Surrogate-model predictions

Crystal; Symmetry; Case; Method; Result
diamond; -; Nb on the C site next to a S_C substitution; ML-estimated HSE06; binding energy of the pair in charge state -1 2.86 eV
theta-Al2O3; C2/m; Mo on Al's site next to Sn on Al's site; estimated HSE06; binding energy of the complex formed via Mo_Al(+1) + Sn_Al(+1) → Mo_Al–Sn_Al(+2) -0.45 eV
β-Ga2O3; -; Hf on Ga's site next to interstitial Co; surrogate HSE06; complex binding energy with E_F at the conduction band's bottom -0.49 eV
α-quartz SiO2; -; one Y atom in place of a host Si atom as a nearest neighbour of substitutional I on the O site; ML-HSE06; fixed-charge binding energy (q = +1) 2.6 eV
germanium; -; Na atom at an interstitial site beside S on the Ge site; ML-HSE06; defect-pair binding energy for S_Ge(0) + Na_i(+1) → S_Ge–Na_i(+1) 0.63 eV
β-SiC; -; nearest-neighbor pair of Ge on the C site and a B_C substitution; ML-predicted HSE06; binding energy (positive if they attract) (B_C(0) + Ge_C(+1) → B_C–Ge_C(+1)) 1.1 eV
orthorhombic Si2N2O; -; Sc on Si's site next to Sc on Si's site; ML-predicted HSE06; complex binding energy, Sc_Si(-1) + Sc_Si(0) → Sc_Si–Sc_Si(-1) 0.39 eV
polar orthorhombic HfO2; -; complex of a Fe_Hf substitution and Zr in place of one Hf atom; estimated HSE06; binding energy at E_F = the host's own trapped hole's level 0 eV
argutite (GeO2); -; potassium interstitial beside an extra, interstitial carbon atom; ML-predicted HSE06; pair binding energy at total charge +1 0.69 eV
InGaZnO4; P2/m; B on the Zn sublattice directly beside the La-on-In substitution, an ordered alloy; ML-estimated HSE06; binding energy (positive if they attract) (B_Zn(+1) + La_In(+1) → B_Zn–La_In(+2)) 0.22 eV
CuAu-I ordered InGaAs2; P-4m2; Al on In's site next to Mg on Ga's site, an ordered alloy; ML-estimated HSE06; binding energy for E_F pinned at the conduction band's bottom 0 eV
diamond cubic Si; -; complex of Pd at a Si site and a Ni atom at an interstitial site; ML-estimated HSE06; energy released by the reaction Pd_Si(-1) + Ni_i(0) → Pd_Si–Ni_i(-1) 0.53 eV
rhombohedral LaAlO3; -; Al on La's site next to In on Al's site; ML-predicted HSE06; binding energy of the complex formed via Al_La(-1) + In_Al(0) → Al_La–In_Al(-1) 0.31 eV
h-BN; P63/mmc; substitutional Ge on the B site immediately neighbouring the Mn interstitial; ML-predicted HSE06; binding energy of the -2 complex 1.07 eV
wurtzite AlN; -; extra, interstitial nitrogen atom beside a lithium atom occupying an aluminum site; estimated HSE06; binding energy (positive if they attract) (between neutral defects) 3.68 eV
rutile SnO2; -; C on Sn's site next to a vacancy of O; surrogate HSE06; pair binding energy at total charge +3 1.15 eV
wurtzite GaN; -; complex of a F_N substitution and Ta in place of one Ga atom; estimated HSE06; binding energy (positive if they attract) (F_N(0) + Ta_Ga(0) → F_N–Ta_Ga(0)) 0.97 eV
bulk 2H-MoS2; -; complex of Nb at a site normally held by Mo and Zn at a site normally held by Mo at nearest-neighbour separation; surrogate HSE06; binding energy (attraction positive) for Nb_Mo(-1) + Zn_Mo(-1) → Nb_Mo–Zn_Mo(-2) -0.3 eV
HfZrO4; Pc; Fe_Zr substitutional defect with an interstitial Fe atom as its nearest neighbour, an ordered alloy; estimated HSE06; binding energy (positive if they attract) (between neutral defects) 3.47 eV
β-Si3N4; -; P on the Si sublattice as a nearest neighbour of an extra Li atom between lattice sites; estimated HSE06; binding energy (positive if they attract) (P_Si(-1) + Li_i(+1) → P_Si–Li_i(0)) 1.71 eV
zinc-blende SiGe; -; C at a site normally held by Si paired with one S atom in place of a host Ge atom at nearest-neighbour distance, an ordered alloy; ML-estimated HSE06; binding energy (positive if they attract) (Fermi level at the conduction band's bottom) 0.83 eV
zinc-blende GaAs; F-43m; niobium on the gallium site beside a carbon atom occupying an arsenic site; ML-predicted HSE06; binding energy when E_F lies at the valence band's top 0.63 eV
monoclinic ZrO2; P21/c; Sn at a site normally held by Zr in the first coordination shell of La on the Zr sublattice; estimated HSE06; binding energy of the pair in charge state -3 -0.17 eV
zinc-blende ZnS; -; Br on S's site next to Hf on Zn's site; ML-HSE06; binding energy with the Fermi level at the valence band's top -0.92 eV
MgO; Fm-3m; Al replacing a Mg atom next to Lu substituting for Mg; surrogate HSE06; complex binding energy, Al_Mg(+1) + Lu_Mg(+1) → Al_Mg–Lu_Mg(+2) -0.4 eV
zinc-blende ZnTe; -; Fe on the Zn sublattice directly beside Ni at an interstitial site; ML-predicted HSE06; binding energy of the complex formed via Fe_Zn(0) + Ni_i(+1) → Fe_Zn–Ni_i(+1) 0.23 eV
zincite (ZnO); -; O_Zn-Zn_i complex; ML-HSE06; binding energy (positive if they attract) (O_Zn(-2) + Zn_i(+2) → O_Zn–Zn_i(0)) 4.55 eV
zinc-blende GaP; -; nearest-neighbor pair of a zirconium atom occupying a gallium site and silver in place of one gallium atom; ML-HSE06; Fermi-level-dependent binding energy at the valence band's top 0.23 eV
hexagonal La2O3; -; Ag_La-Zr_La complex; ML-predicted HSE06; binding energy (positive if they attract) (Ag_La(-1) + Zr_La(+1) → Ag_La–Zr_La(0)) 0.46 eV
hafnon, HfSiO4; -; W occupying one Hf site with the Ti_Si substitutional defect as its nearest neighbour; surrogate HSE06; energy released by the reaction Ti_Si(0) + W_Hf(+2) → Ti_Si–W_Hf(+2) 0.27 eV